Properties predicted by machine learning for possibly hypothetical materials (not first-principles results):

| Formula | Space group | Theory | Mean linear thermal expansion at 300 K [ppm/K] |
|---|---|---|---|
| Ba₅P | #123 | ML-DFT (r2SCAN) | 19.3 |